Machine-learning estimates, not calculations

monoclinic hafnium dioxide, selenium-on-oxygen substitution neighboring the fluorine interstitial (Se_O–F_i) by ML-predicted HSE06 (remark: shallow levels aren't counted) → (+/-) defect level above the top of the valence band 2.48 eV
hafnium zirconate (Pc, no. 7), arsenic-on-hafnium substitution neighboring a carbon-on-oxygen substitution (AsHf–CO), an ordered alloy by estimated HSE06 (remark: shallow levels aren't counted) → (3+/-) defect level above the top of the valence band 3.08 eV